Estimates, from a fitted model

Columns: ML-estimated volume per atom [Å³ per atom]; ML-estimated θ_D [K]; ML-estimated shear modulus [GPa]; ML-estimated thermal conductivity [W/(m K)]
CaCl0.93F1.07, 16.96 378 29.2 2.91
Rb3Hf2P5S18, 26.2 201 10.7 0.94
Sr1.9Ni0.1SnSe3F2, 22.8 227 22.2 1.10
SrRu2, 19.21 217 34.9 13.5
KPd2F5, 15.19 255 17.8 2.56
SrSn3Au, 26.9 183 16.7 25.5
Ba2Gd2O5, 17.96 309 45.7 1.48
Pd(ClO3)2 (space group Pbca), 14.72 203 9.1 3.28
YPdZn, 19.61 244 29.0 19.3
CGeH2O6P2, 12.60 333 15.2 2.92
FeV2Pb2O8, 13.97 309 33.4 1.64
Hg6Cl7, 27.6 118 7.3 0.50
Ba3V4P4TcO2, 18.62 319 49.4 2.73
Rb3NaHg2F8, 18.07 205 14.2 1.16
K3CsRb2TeO6, 20.9 232 14.6 0.80
K3Sr2Y4Sc3O14, 14.78 472 60 2.12
KNdScP2HO9, 12.68 480 43.3 2.04
BaTa2O3(AsO4)2, 14.97 355 44.8 2.57
SmPWO7, 13.40 368 44.3 2.25
Cs2Fe2B2O7, 16.37 296 21.9 2.98
K2ZnSiO4, 14.67 400 29.1 2.19
La2W4N4O25, 14.25 272 20.8 1.59
Nb2Bi2SeO10, 14.07 309 35.6 1.04
FeGaPt (space group Pnma), 14.19 251 44.7 11.6
EuGd2Br, 33.9 154 16.5 2.24
Sr3Nb2V4O18, 13.55 401 38.7 2.09
Br5HgRb3, 37.0 107 5.5 0.486
Co0.6Fe0.4Sb2O4F0.49, 14.89 281 24.5 1.57
Ti2F5, 12.61 428 33.1 2.67
K2CaSeO5, 15.84 355 25.4 1.65
BaCs2K4Sn5S14, 29.9 183 11.0 0.63
SbSe24I3, 30.3 143 8.0 0.68